ML estimates for materials that may not exist (not simulated directly).

Compound  Theory  Remark  Result
silicon-antimony-selenium glass (28 at.% Si, 5 at.% Sb and 67 at.% Se)  ML-r²SCAN+D3  a learned potential made the glass  estimated energy gap excluding band tails 2.2 eV
germanium-antimony-sulfur glass (24 at.% Ge, 20 at.% Sb and 56 at.% S)  ML-HSE06  a learned potential made the glass  estimated energy gap excluding band tails 2.3 eV
Si₂₁.₉Ta₉.₈Al₃.₁O₄₉.₅N₁₅.₆ glass  ML-r2SCAN  a learned potential made the glass  estimated bandgap with tail states 2.6 eV
amorphous Ge94Ta6 oxynitride with 32% N  ML-HSE06  a learned potential made the glass  estimated bandgap with tail states 3.3 eV
amorphous Al55Mg23Te22 oxide  ML-HSE06  a learned potential made the glass  estimated bandgap with tail states 4.3 eV
germanium-sulfur glass (11 at.% Ge and 89 at.% S)  ML-HSE06  a learned potential made the glass  estimated energy gap excluding band tails 3.2 eV
Si₂₂.₄Al₁₁.₄Y₁.₈O₆₄.₅ glass  ML-HSE06  a learned potential made the glass  estimated bandgap with tail states 5.9 eV
Si₁₆.₅La₁₄.₇Ti₄.₇O₆₄.₂ glass  ML-HSE06  a learned potential made the glass  estimated bandgap with tail states 4.9 eV
Al₁₈Y₁₂.₃Si₈.₁O₆₁.₆ glass  ML-r2SCAN  a learned potential made the glass  estimated bandgap with tail states 4.4 eV
amorphous Sb67La27Sr6 oxide  ML-HSE06  a learned potential made the glass  estimated bandgap with tail states 4.0 eV
arsenic-antimony-selenium glass (26 at.% As, 24 at.% Sb and 50 at.% Se)  ML-r²SCAN+D3  a learned potential made the glass  estimated energy gap excluding band tails 1.5 eV
La₂₆.₄Si₉.₄Ti₁.₉O₆₂.₃ glass  ML-HSE06  a learned potential made the glass  estimated bandgap with tail states 5.1 eV